According to ML-RPBE, the (100) tetragonal Ti$_3$Mn$_8$Zn$_5$In$_2$Mo$_6$C$_{10}$ surface [P-4m2, No. 115] has an adsorption energy of O by RPBE of -1.03 eV.
At the ML-r²SCAN+rVV10 level, an Os (0001) contact to 1L-Bi$_2$Se$_3$ shows a unrelaxed work of separation of 2.55 J/m².
At the ML-r2SCAN meta-GGA level, Y14In2Ir3Se4S6 [P2/m] shows a shear modulus of 42.9 GPa.
According to ML-r²SCAN+rVV10, Rh(001) on TaN(001) (rock salt structure) (remark: this method failed a lab check) has a work of separation of 4.44 J/m².
At the ML-r²SCAN with HSE06's shift level, a-Y$_{0.57}$Al$_{0.33}$Zr$_{0.1}$O$_{1.55}$ (remark: a learned potential made the glass; this method failed a lab check) shows a predicted Tauc gap of 5.52 eV.
At the ML-r2SCAN meta-GGA level, the (130) orthorhombic ordered In$_{0.5}$Ga$_{0.5}$P surface [Pmc2$_1$, No. 26] shows a surface energy of 0.71 J/m2.
According to ML-r²SCANh, hexagonal GeC [P6$_3$mc, No. 186] has a formation energy of 0.15 eV/atom.
According to ML-r²SCAN+rVV10, amorphous Hf80Si10Zr10 oxide (remark: a learned potential made the glass) has a formation energy of -3.65 eV/atom.
According to ML-r2SCAN meta-GGA, orthorhombic YAgInSn [Pmmm, No. 47] has a plasma frequency of 5.59 eV.
According to ML-r²SCAN+rVV10, rhombohedral CdIn$_4$SnSe$_8$ [R3m, No. 160] has a bulk modulus of 58 GPa.
According to ML-r²SCAN+rVV10 with HSE06 band edges, C on Te's site in MgTe [P63/mmc] (remark: further charges may be stable) has a transition level above valence band (0/-1) of 0.44 eV.
According to ML-r²SCAN, quasi-harmonic to first order, tetragonal Ti$_2$HfN$_3$ [I4/mmm, No. 139] has a mean linear thermal expansion at 300 K by r2SCAN of 7.5 10⁻⁶/K.
According to ML-r2SCAN meta-GGA, the (20-1) monoclinic Li$_2$CuGe$_2$ surface [C2/m, No. 12] has an adsorption energy of CO by r2SCAN of -0.57 eV.
According to ML-r2SCAN meta-GGA, orthorhombic CaCdGe [Pnma, No. 62] has a predicted band gap of 0.00 eV.
According to ML-r²SCAN with HSE06 band edges, AlGaN$_2$ (0001) covered by Sc$_3$CoC$_4$ (remark: this method failed a lab check) has an electron barrier of 0.95 eV.
According to ML-r2SCAN meta-GGA, monoclinic Ba$_2$Pt$_2$In [C2/c, No. 15] has a plasma frequency of 2.19 eV.